Output of a DFT surrogate for real and hypothetical materials (not calculations).

ML-r2SCAN meta-GGA predicts that the (010) surface plane of C₂FeGeSnZr₃ (C2/c) has a surface energy σ of 1.70 J/m². ML-r2SCAN+U gives Ce2Ta2O7Cl2 (C2/m) (at 300 K) an isotopically pure lattice thermal conductivity of 4.7 W/m-K. ML-r2SCAN meta-GGA gives Cu₃Pd₄Zr₂ (C2/m) an estimated band gap of 0.00 eV. ML-r2SCAN+rVV10 with HSE06 band edges gives monolayer ZrS₂ on an Ir(111) electrode (remark: this method failed a lab check) an n-type Schottky barrier height of 0.67 eV. ML-r2SCAN+rVV10 with HSE06 band edges gives Fd-3m ZnAl2S4(110) on R-3m CuAlO2(01-12) a band offset VBM(ZnAl₂S₄) − VBM(CuAlO₂) of -0.93 eV. ML-RPBE predicts that the (110) surface of LaPt6Mn (Pmm2) has an energy of oxygen adsorption with the revised Perdew–Burke–Ernzerhof (RPBE) functional of 0.15 eV. ML-r2SCAN+rVV10 gives ordered Ba₁.₅Ca₀.₅CuPbS₄ (P3m1) an estimated band gap of 0.77 eV. ML-r2SCAN+rVV10 gives cubic ScSb(100) on SiO₂(001) (I4̄2d) (remark: this method failed a lab check) a W_sep of 1.47 J/m². ML-r2SCAN meta-GGA predicts that amorphous indium barium silicon oxide (Ba/(In+Ba+Si) = 0.24, Si/(In+Ba+Si) = 0.16) (remark: a learned potential made the glass) has a total dielectric constant (electronic + ionic) of 13.7. ML-r2SCAN meta-GGA predicts that antimony dissolved at low concentration in indium (I4/mmm) has an enthalpy of solution from the pure element of 0.38 eV. ML-r2SCAN meta-GGA gives AlCu₂Mg₁₆O₁₉Zn (Pmmm) an estimated band gap of 0.00 eV. ML-r2SCAN+rVV10 predicts that amorphous yttrium lanthanum niobium oxide (Y₀.₈₉La₀.₀₆Nb₀.₀₅O₁.₅₅) (remark: a learned potential made the glass) has a density (d) of 5.19 g/cm3. ML-r2SCAN+rVV10 predicts that Hf₄Lu₂RaS₁₂ (P2₁) has a formation energy of -2.03 eV per atom. ML-r2SCAN meta-GGA gives Ir₂Si₃Tb₃ (Cmcm) a shear modulus G of 67 GPa. ML-r2SCAN meta-GGA gives the (310) surface plane of Ca₄Cu (I4/m) a surface energy σ of 0.53 J/m². ML-r2SCAN+rVV10 predicts that the V₂C(110) (ζ-Fe2N type)/Ta(110) interface (remark: this method failed a lab check) has a W_sep of 4.74 J/m².